Machine-learning estimates, not calculations

compound	theory	remark	work of separation [J/m²]
tetragonal PdHg(111) grown on cubic KCl(110)	ML-estimated r²SCAN+rVV10	this method failed a lab check: work of separation	0.54